Values estimated by a neural network for possibly hypothetical materials:

[ML-DFT-r2SCAN] orthorhombic Pd5Cr6Sb in Immm, #71: resistivity times mean free path along worst axis = 27 ×10⁻¹⁶ Ω m²
[ML-DFT-r2SCAN] NbMnSi2 in Pnma: resistivity times mean free path along worst axis = 46 ×10⁻¹⁶ Ω m²